Source of all values: a machine-learned model estimating the named method's output, not calculations or measurements. Some random noise has been added.

The ML-predicted HSE06 prediction for the attachment energy (one extra neutral interstitial joining a neutral cluster, positive if bound) of the complex formed when the Na_i defect joins the dopant-decorated vacancy SV in germanium is about 1.76 eV.
According to ML-predicted HSE06, the cluster binding energy (isolated neutral vacancy and dopants minus the neutral cluster) for a complex of one vacancy and three Al and one As on adjoining lattice sites in Si (Fd-3m) equals about 5.31 eV.
With the ML-predicted HSE06 functional, the binding energy for a single Mo atom replacing W immediately neighbouring an adsorbed Al atom in monolayer WS2 (remark: all defects neutral) works out to 1.9 eV.
For the Pt(001)/scheelite-type SrMoO4(112) stack with 2/3 ML of N between the layers (remark: this method failed a lab check: a work of adhesion's change between two substrates), the relaxed work of separation (cost per unit area of detaching the film, with the impurity on the more favourable face) expected from ML-predicted r2SCAN+rVV10 is 0.7 J/m2.
Checked the ML-predicted HSE06 binding energy (neutral pair relative to its separate neutral parts, positive if bound) for an interstitial Pd atom and interstitial Ta in adjacent positions in the ZnTe lattice and got 1.1 eV.
For Sr-ended orthorhombic perovskite-type SrHfO3(101) covered first with 12.1 atoms/nm² of S and then with Mo(110) (remark: this method failed a lab check: a work of adhesion's change between two substrates), the interfacial work of separation (both surfaces relaxed, impurity retained by the one that binds it more strongly) expected from ML-predicted r2SCAN+rVV10 is 0.8 J/m².
For the incremental binding energy (separate cluster and interstitial minus the combined complex, all neutral) of the dopant-decorated vacancy Zn3V in Si with interstitial N attached, ML-predicted HSE06 yields about 3.4 eV.
The interstitial trapping energy (energy before capture minus energy after, neutral charge states throughout) that ML-predicted HSE06 assigns to Si (Fd-3m) containing a single O interstitial attached to a monovacancy with two N substituted in its first shell is 2.7 eV.
Checked the ML-predicted HSE06 pair stabilization energy (energy saved by combining two neutral defects into a neutral complex) for Si substituting for Ge directly beside Mg at a site normally held by Ge in Ge and got 0.6 eV.
In the case of the amorphous SiO1.22N0.52/Si(001) heterointerface hosting O at an interstitial site (remark: an idealized interface; a learned potential made the glass), the segregation energy (best interface site versus semiconductor bulk, negative values favour pile-up) from ML-predicted r2SCAN is -1.24 eV.
With the ML-predicted r2SCAN+rVV10 functional, the relaxed work of separation (cost per unit area of detaching the film, with the impurity on the more favourable face) for an overlayer of Bi(0001) on NiSi(011) (MnP structure) with Al at 1.29 monolayer coverage at the buried interface (remark: this method has passed no lab check, and failed one on pairs that react) works out to 1.3 J/m2.
For a dopant-vacancy complex of composition SeV in germanium after capturing interstitial B (remark: all defects neutral), the incremental interstitial binding energy expected from ML-predicted HSE06 is 4.14 eV.
The short answer is that the ML-predicted HSE06 neutral-interstitial binding energy for Si containing W at an interstitial site attached to the Ge2V cluster is 3.1 eV.
Question: For interstitial Ti bound to a vacancy with one Ge on neighbouring lattice sites in Si (Fd-3m), what is the interstitial binding energy (relative to the existing neutral cluster and a distant neutral interstitial, positive if bound) in ML-predicted HSE06? Answer: about 3.19 eV.
